A fitted model's guesses for possibly hypothetical materials (not simulated directly).

We ran ML-r2SCAN+rVV10 on amorphous Hf38Ir33Al29 oxide (remark: a learned potential made the glass) and found that its formation energy is -2.88 eV/atom.

When a-Ga$_{46}$C$_{19}$O$_{8}$H$_{27}$ (at.%, ρ = 2.064 g/cm³) is calculated with ML-r2SCAN+rVV10 (remark: a learned potential made the glass), the formation energy is -0.19 eV/atom.

We ran ML-r2SCAN+rVV10 on a-Si$_{0.9}$Zr$_{0.1}$O$_{0.9}$N$_{0.73}$ (remark: a learned potential made the glass) and found that its formation energy is -2.07 eV/atom.

We ran ML-DFT (r2SCAN) on Fe$_{61}$Al$_{30}$Ta$_{9}$ metallic glass (at.%) (remark: a learned potential made the glass) and found that its formation energy is -0.02 eV/atom.

When a-Ta$_{2}$O$_{5}$–TiO$_{2}$–ZnO (80.2 mol% Ta$_{2}$O$_{5}$, 14.4 mol% TiO$_{2}$, 5.4 mol% ZnO) is calculated with ML-r2SCAN+rVV10 (remark: a learned potential made the glass), the formation energy is -3.02 eV/atom.

When a-SiO$_{2}$–La$_{2}$O$_{3}$–MgO (63.3 mol% SiO$_{2}$, 26.6 mol% La$_{2}$O$_{3}$, 10.1 mol% MgO) is calculated with ML-r2SCAN+rVV10 (remark: a learned potential made the glass), the formation energy is -3.38 eV/atom.

When a-SnO$_{2}$–ZnO–Al$_{2}$O$_{3}$ (59.1 mol% SnO$_{2}$, 37.3 mol% ZnO, 3.6 mol% Al$_{2}$O$_{3}$) is calculated with ML-r2SCAN+rVV10 (remark: a learned potential made the glass), the formation energy is -1.80 eV/atom.

When amorphous Al47Zr28Si25 oxynitride with 46% N is calculated with ML-r2SCAN+rVV10 (remark: a learned potential made the glass), the formation energy is -2.34 eV/atom.

When a-ZnO–MgO–SiO$_{2}$–In$_{2}$O$_{3}$ (44 mol% ZnO, 25.3 mol% MgO, 20.9 mol% SiO$_{2}$, 9.9 mol% In$_{2}$O$_{3}$) is calculated with ML-r2SCAN+rVV10 (remark: a learned potential made the glass), the formation energy is -2.23 eV/atom.

When a-HfO$_{2}$–BaO–TiO$_{2}$–La$_{2}$O$_{3}$ (58.9 mol% HfO$_{2}$, 18.9 mol% BaO, 16.8 mol% TiO$_{2}$, 5.3 mol% La$_{2}$O$_{3}$) is calculated with ML-r2SCAN+rVV10 (remark: a learned potential made the glass), the formation energy is -3.63 eV/atom.

We ran ML-r2SCAN+rVV10 on amorphous Sb57Ga8Se23In12 (remark: a learned potential made the glass) and found that its formation energy is -0.12 eV/atom.

When amorphous Na62Ta29Ge9 oxide is calculated with ML-r2SCAN+rVV10 (remark: a learned potential made the glass), the formation energy is -2.47 eV/atom.

We ran ML-r2SCAN+rVV10 on amorphous Al59Hf41 oxynitride with 35% N (remark: a learned potential made the glass) and found that its formation energy is -2.70 eV/atom.

When a-Sc$_{2}$O$_{3}$–TeO$_{2}$–Bi$_{2}$O$_{3}$ (45.6 mol% Sc$_{2}$O$_{3}$, 40 mol% TeO$_{2}$, 14.4 mol% Bi$_{2}$O$_{3}$) is calculated with ML-r2SCAN+rVV10 (remark: a learned potential made the glass), the formation energy is -2.59 eV/atom.

When a-SiO$_{2}$–HfO$_{2}$–P$_{2}$O$_{5}$–TiO$_{2}$ (59.8 mol% SiO$_{2}$, 21.7 mol% HfO$_{2}$, 8.7 mol% P$_{2}$O$_{5}$, 9.8 mol% TiO$_{2}$) is calculated with ML-r2SCAN+rVV10 (remark: a learned potential made the glass), the formation energy is -3.03 eV/atom.

We ran ML-r2SCAN+rVV10 on amorphous P35As33Se32 (remark: a learned potential made the glass) and found that its formation energy is 0.07 eV/atom.